ML-r²SCAN+rVV10 gives monoclinic Fr2Cs4Po4Pd3S2 (space group No. 9) a mean electron mass of 0.74 electron masses. ML-r²SCAN+rVV10 predicts that hexagonal GaN(11-20) deposited on spinel MgSc2S4(100) (remark: this method failed a lab check) has a work of separation of 1.09 J/m². ML-r²SCAN0 gives orthorhombic Tm2MoO5 (space group No. 63) a static permittivity of 13.2. ML-PBEsol+U gives tetragonal GdBO3 (gadolinium borate) (space group No. 90) a static permittivity of 13.1.